Learned estimates of DFT results for possibly hypothetical materials (not calculations).

Within ML-DFT-r2SCAN, PbPt3 (Pm-3m, no. 221) is found to have a plasma energy ħω_p of 2.08 eV.

Within ML-DFT-r2SCAN, Ge5Mn4Co (P4/mmm, no. 123) is found to have a plasma energy ħω_p of 3.97 eV.

Zr3Nb3Co4Ir3Rh3 (Fmmm) was studied in ML-DFT-r2SCAN, where its plasma energy ħω_p equals 2.61 eV.

Within ML-DFT-r2SCAN, GaSr4Ba (P4/mmm, no. 123) is found to have a plasma energy ħω_p of 2.08 eV.

Within ML-DFT-r2SCAN, AlCuMn2 (P4mm, no. 99) is found to have a plasma energy ħω_p of 3.69 eV.

Within ML-DFT-r2SCAN, B4Mg3In (I4/mmm, no. 139) is found to have a plasma energy ħω_p of 5.24 eV.

Within ML-r2SCAN+rVV10, Sn4SbS2Se (P2/m) is found to have a plasma energy ħω_p of 4.14 eV.

Ca3Cu4In7 (C2/m) was studied in ML-DFT-r2SCAN, where its plasma energy ħω_p equals 4.41 eV.

Within ML-DFT-r2SCAN, RuGa12Sr3K8 (P-31m, no. 162) is found to have a plasma energy ħω_p of 1.58 eV.

W5Ga4Ti5Sc8 (P4, no. 75) was studied in ML-DFT-r2SCAN, where its plasma energy ħω_p equals 1.79 eV.

Ir2Mg2La5 (C2/c, no. 15) was studied in ML-DFT-r2SCAN, where its plasma energy ħω_p equals 1.84 eV.

Ag2NbHf (P21/m, no. 11) was studied in ML-DFT-r2SCAN, where its unscreened plasma frequency ωp from the r²SCAN functional equals 3.83 eV.

GaZn2GeAs2 (P63mc, no. 186) was studied in ML-DFT-r2SCAN, where its plasma energy ħω_p equals 2.57 eV.

LaRhPdGe2 (P4/nmm) was studied in ML-DFT-r2SCAN, where its plasma energy ħω_p equals 4.06 eV.

Sr2ScNi2Ge4 (Fmm2) was studied in ML-DFT-r2SCAN, where its unscreened plasma frequency ωp from the r²SCAN functional equals 3.10 eV.

Within ML-DFT-r2SCAN, Au2Rh3Th (P-3m1, no. 164) is found to have a plasma energy ħω_p of 3.47 eV.